Surrogate-model predictions

crystal	symmetry	case	theory	binding energy of the complex formed via F_i(-1) + N_i(-1) → F_i–N_i(-2) [eV]
monoclinic HfO2	P21/c	one N atom in an interstitial position in the first coordination shell of interstitial F	surrogate HSE06	0.18